Estimated by a model fitted to DFT

According to ML-predicted r2SCAN, Mo migration by the interstitial mechanism in WSe2 (P63/mmc) (bulk 2H, charge 0) has a diffusion barrier of 1.41 eV.

According to surrogate HSE06, B on interstitial sites with charge -1 in cuprite Cu2O has a migration energy of 0.98 eV.

According to surrogate r2SCAN, the +2 state of S_C bound to a nearest-neighbour C vacancy in 4H-SiC has a kinetic barrier to long-range diffusion of 4.67 eV.

According to ML-predicted HSE06, Be(i), q = +2 in AlAs (zinc-blende) has a hopping barrier for long-range diffusion of 0.5 eV.

According to ML-estimated r2SCAN, mobile interstitial H with charge -1 in GeO2 (rutile) has a diffusion barrier of 0.8 eV.

At the ML-estimated r2SCAN level, substitutional Cd on the Al sublattice diffusing with a Al vacancy in charge state -4 in AlN (P63mc) (wurtzite) shows a rate-limiting migration barrier of 2.43 eV.

According to ML-HSE06, diffusing B interstitials, q = 0 in Si (diamond-cubic) has an activation energy for migration of 0.77 eV.

According to ML-estimated r2SCAN, substitutional Li on the La sublattice diffusing with a La vacancy in charge state -5 in La2O3 (P-3m1) (hexagonal) has a migration enthalpy of 1.16 eV.

At the estimated r2SCAN level, Lu migration by the interstitial mechanism in GaP (F-43m) (zinc-blende, charge +1) shows a migration enthalpy of 1.49 eV.

At the ML-predicted r2SCAN level, As_int in the +1 charge state in ZnS (zinc-blende) shows a migration barrier of 0.78 eV.

According to ML-predicted r2SCAN, interstitial nickel diffusion in ZnO (P63mc) (wurtzite, charge +1) has a migration barrier of 0.48 eV.

According to ML-estimated r2SCAN, Mn on the N site paired with a N vacancy in TaN (WC-type) has a rate-limiting migration barrier of 4.79 eV.

At the ML-predicted HSE06 level, the Pt interstitial, q = +1 in bulk 2H-MoS2 shows an activation energy for migration of 0.89 eV.

At the surrogate r2SCAN level, interstitially diffusing N in the +5 charge state in bixbyite In2O3 shows a kinetic barrier to long-range diffusion of 1.58 eV.

According to estimated r2SCAN, Ge migration by the vacancy mechanism in BAs (F-43m) (zinc-blende, on B's site, paired with a vacancy of B, charge +2) has a migration energy of 4.14 eV.

According to surrogate r2SCAN, the +1 state of mobile interstitial Br in SiO2 (P3221) (α-quartz) has a migration barrier of 0.56 eV.

According to ML-estimated HSE06, Pt in interstitial configuration with charge 0 in ZrO2 (P42/nmc) (tetragonal) has a long-range migration barrier of 1.53 eV.

According to ML-HSE06, Ba_i in the +2 charge state in SnO (P4/nmm) (tetragonal) has a migration energy of 0.73 eV.

At the surrogate HSE06 level, interstitial P atoms carrying total charge +3 in HfSiO4 (zircon-type) shows a migration barrier of 1.77 eV.

According to ML-predicted HSE06, N interstitial, q = -3 in LaAlO3 (rhombohedral) has an energy barrier for diffusion (excluding formation) of 1.7 eV.

At the ML-estimated HSE06 level, diffusing Au interstitials, q = +1 in wurtzite BeO shows a hopping barrier for long-range diffusion of 0.79 eV.

According to ML-estimated r2SCAN, N_Au bound to a nearest-neighbour Au vacancy in fcc Au has a diffusion barrier of 0.52 eV.

According to surrogate HSE06, the +2 state of interstitial Cr in CaF2 (fluorite-type) has a migration enthalpy of 1.54 eV.

According to surrogate r2SCAN, tantalum migration by the interstitial mechanism in GaN (P63mc) (wurtzite, charge +1) has a rate-limiting migration barrier of 1.39 eV.